Estimated by a model fitted to DFT

formula; case; functional; E_bind for (Ta_Hf-Na_i) (q = 0) from Ta_Hf (q = -1) + Na_i (q = +1) (energy released on pairing) [eV]
monoclinic hafnium(IV) oxide; complex formed by interstitial sodium and a tantalum substitutional on hafnium (Na_i–Ta_Hf); ML-HSE06 hybrid DFT; 0.56